README: all listed values are machine-learned estimates of what the stated method would give and should not be cited as calculations or measurements. Some random noise has been added.

Evaluating the best-site segregation energy for an extra Nb atom between lattice sites in the interfacial region of V3Pt/Ge(110) (remark: an idealized interface) with ML-DFT-r2SCAN gives -2.1 eV.
The value we adopt for the ML-r2SCAN+rVV10 relaxed work of separation of the interface between Y(0001) and Mo-terminated Mo2B(001) containing B at a coverage of 1.50 ML (remark: this method has passed no lab check, and failed one on pairs that react) is about 5.01 J/m2.
Using ML-DFT-r2SCAN, we find that the relaxed work of separation (cost per unit area of detaching the film, with the impurity on the more favourable face) for a film of Ba(110) on B-terminated VB2(0001) with 8.0e14 atoms/cm² of N at the interface (remark: not checked against measurements) is 1.54 J/m2.
The ML-DFT-HSE06 number for the binding energy of the complex (energy cost of separating the pair) for neutral pair from neutral constituents of the complex formed by W at an interstitial site and Sn at the Ge position in zinc-blende SiGe (chemically ordered alloy) is 0.5 eV.
The ML-DFT-HSE06 value of the binding energy (positive if they attract) (between neutral defects) for Bi on Ga's site next to interstitial Cl in zinc-blende GaSb (F-43m) is about 1.2 eV.
What does ML-DFT-HSE06 give for the E_bind (neutral pair from neutral constituents, energy cost of separating the pair) of the complex formed by Pt substituting for Ge and O at an interstitial site in zinc-blende Si0.5Ge0.5 (ordered alloy structure)? about 0.3 eV.
For substitutional Sb on the Si site at the interface that Si(111) forms with MgGa2 (remark: an idealized interface), the solute segregation energy (energy with the dopant at its preferred interface site less that with it in the semiconductor) expected from ML-DFT-r2SCAN is -1.2 eV.
Our ML-DFT-HSE06 estimate of the pair binding energy for neutral defects (positive means attraction) for Pd on Hf's site next to interstitial Mn in HfSiO4 (I41/amd) is 7.2 eV.
As for Ag incorporated on the Si sublattice neighboring vanadium incorporated on the Ge sublattice in zinc-blende Si0.5Ge0.5 (ordered arrangement of the alloy atoms), the binding energy (positive if they attract) (between neutral defects) with ML-DFT-HSE06 comes out at 1.3 eV.
We report the ML-DFT-r2SCAN interface segregation energy (referenced to the dopant inside the semiconductor, negative if the best interface site attracts it) for an interface between ScRh3 and Si(110) containing the B interstitial (remark: an idealized interface) as -3.57 eV.
